* LiTaO2 in P6_3/mmc: ML-r2SCAN+U K_0 174 GPa
* Ca2HfTiSb4 in R-3m: ML-DFT-r2SCAN plasma frequency 2.4 eV